# A fitted model's guesses for known or invented materials

The neutral Sn vacancy in Sn$_{4}$As$_{3}$Se (R$\bar{3}$m) (under tin-rich conditions) was studied in ML-r²SCAN+rVV10, where its formation energy equals 0.5 eV.

Within ML-r2SCAN meta-GGA, the neutral Ag vacancy in Ag$_{2}$Sb$_{4}$O$_{11}$ (R$\bar{3}$c) (under silver-rich conditions) is found to have a formation energy of 1.2 eV.

A neutral single vacancy in Zr (P6$_{3}$/mmc) (under zirconium-rich conditions) was studied in ML-r2SCAN meta-GGA, where its formation energy equals 2.3 eV.

Within ML-r²SCAN+rVV10, the neutral La vacancy in La$_{4}$SiAs$_{2}$S (P2/m) (under lanthanum-rich conditions) is found to have a formation energy of 5.7 eV.

A neutral Fe vacancy in Sr2FeSbO6 (C2/m) (Fe-rich) was studied in ML-r²SCAN+U, where its formation energy equals 7.7 eV.

The neutral S vacancy in CsNaCdS$_{2}$ (I$\bar{4}$m2) (under sulfur-rich conditions) was studied in ML-HSE06 hybrid DFT, where its formation energy equals 3.1 eV.

Within ML-r²SCAN+rVV10, the neutral Re vacancy in PdRe$_{2}$Te$_{4}$ (Fd$\bar{3}$m) (under rhenium-rich conditions) is found to have a formation energy of 1.3 eV.

Within ML-r2SCAN meta-GGA, a neutral Tl vacancy in TlHgS (C2/m) (Tl-rich) is found to have a formation energy of 1.6 eV.

Within ML-r2SCAN meta-GGA, the neutral Ge vacancy in Zr$_{5}$Ge$_{3}$ (I4/mcm) (under germanium-rich conditions) is found to have a formation energy of 3.5 eV.

The neutral F vacancy in F$_{3}$InBi (Pm$\bar{3}$m) (under fluorine-rich conditions) was studied in ML-r2SCAN meta-GGA, where its formation energy equals 3.6 eV.

The neutral Al vacancy in GaAl$_{3}$As$_{4}$ (P$\bar{4}$3m) (under aluminum-rich conditions) was studied in ML-r2SCAN meta-GGA, where its formation energy equals 4.6 eV.

Within ML-r²SCAN+rVV10, the neutral S vacancy in Bi$_{2}$OS$_{2}$ (P4/nmm) (under sulfur-rich conditions) is found to have a formation energy of 1.9 eV.